Estimated by a model fitted to DFT

Formula; Symmetry; System; Theory; Remark; Result
baddeleyite-type HfO2; -; F_{i}–Mn_{i} complex; ML-hybrid DFT (HSE06); shallow levels aren't counted; trap level Et − Ev (4+/3+) 0.71 eV
h-BN; P6_3/mmc; W_{B}–V_{N} complex; estimated hybrid DFT (HSE06); shallow levels aren't counted; trap level Et − Ev (3+/2+) 0.14 eV